# ML estimates for materials that may not exist (not simulated directly)

formula  symmetry  system  method  remark  result
(210)-oriented orthorhombic Tb3NSe3 surface  No. 62  -  ML-r2SCAN+D4  -  surface energy 0.7 J/m²
tetragonal Tb2HfAs3  No. 139  -  ML-r2SCAN  4f levels left out  predicted band gap 0.0 eV
ZrNi on an AlP (110) substrate  -  -  ML-r2SCAN with HSE06 band edges  this method failed a lab check  electron barrier 0.6 eV
W2B on an InP (001) substrate  -  -  ML-r2SCAN  -  interface energy 1.5 J/m²
cubic SrMgNi4  No. 216  -  ML-r2SCAN  -  plasma frequency 3.2 eV
Si0.72Al0.28O1.24N0.413 glass  -  -  ML-r2SCAN with HSE06's shift  a learned potential made the glass; this method failed a lab check  predicted Tauc gap 5.7 eV
cubic IrAsSe  No. 198  interstitial Se diffusion, path: the easiest  ML-r2SCAN on a learned potential's paths  -  migration barrier 1.0 eV
Ba0.5Ca0.5TiO3/LaAlO3 heterojunction, pseudomorphic on LaGaO3(001)  -  -  an ML model of a dielectric-dependent hybrid with spin–orbit coupling  this method failed a lab check  electron barrier from the first layer into the second 1.9 eV